ordered CdTe₀.₇₅Se₀.₂₅ (space group No. 160), Dy on the Cd site / ML-r²SCAN+rVV10 with HSE06 band edges (remark: further charges may be stable; 4f levels left out) / donor level (+1/0) above Ev: 1.19 eV
ordered In₀.₅Al₀.₅Sb (space group No. 160), interstitial Sb / ML-r²SCAN+rVV10 with HSE06 band edges (remark: further charges may be stable) / donor level (+1/0) above Ev: 0.33 eV
HgSnB₂O₆ (space group No. 148), vacant O site / ML-r²SCAN with HSE06 band edges (remark: further charges may be stable) / donor level (+1/0) above Ev: 2.37 eV
ruthenium tetraphosphide (space group No. 2), vacant P site / ML-HSE06 hybrid DFT (remark: further charges may be stable) / donor level (+1/0) above Ev: 0.76 eV
lanthanum scandate (space group No. 62), interstitial O / ML-HSE06 hybrid DFT (remark: further charges may be stable) / donor level (+1/0) above Ev: 0.54 eV
ordered Ba₀.₅Ca₀.₅F₂ (space group No. 36), interstitial F / ML-HSE06 hybrid DFT (remark: further charges may be stable) / donor level (+1/0) above Ev: 0.66 eV
sodium orthogermanate (space group No. 2), Mn on the Ge site / ML-HSE06 hybrid DFT (remark: further charges may be stable) / donor level (+1/0) above Ev: 1.54 eV
Mg₅HfGe₅Te₃Se₁₂ (space group No. 73), antisite Se on the Mg sublattice / ML-r²SCAN+rVV10 with HSE06 band edges (remark: further charges may be stable) / donor level (+1/0) above Ev: 0.29 eV
lithium orthoantimonate (space group No. 13), Tb on the Li site / ML-HSE06 hybrid DFT (remark: further charges may be stable; 4f levels left out) / donor level (+1/0) above Ev: 4.21 eV
K3CuH5 (space group P4/mbm), H vacancy / ML-HSE06 hybrid DFT (remark: further charges may be stable) / donor level (+1/0) above Ev: 1.99 eV
H₂₀C₂₆SN₂O₅ (space group No. 1), vacant S site / ML-r²SCAN with HSE06 band edges (remark: further charges may be stable) / donor level (+1/0) above Ev: 0.38 eV
Na3InAs2 (space group P21/c), Sm on In's site / ML-HSE06 hybrid DFT (remark: further charges may be stable; 4f levels left out) / donor level (+1/0) above Ev: 0.01 eV
ordered GeTe₀.₈₇₅Se₀.₁₂₅ (space group No. 160), Sb on the Ge site / ML-r²SCAN+rVV10 with HSE06 band edges (remark: further charges may be stable) / donor level (+1/0) above Ev: 0.55 eV
NaAgTeS₃ (space group No. 11), Cl on the S site / ML-r²SCAN+rVV10 with HSE06 band edges (remark: further charges may be stable) / donor level (+1/0) above Ev: 0.78 eV
ZrZn₃S₅ (space group No. 51), interstitial Zr / ML-HSE06 hybrid DFT (remark: further charges may be stable) / donor level (+1/0) above Ev: 1.71 eV
GaCuSr₂O₃S (space group No. 129), Mg on the Cu site / ML-r²SCAN with HSE06 band edges (remark: further charges may be stable) / donor level (+1/0) above Ev: 2.07 eV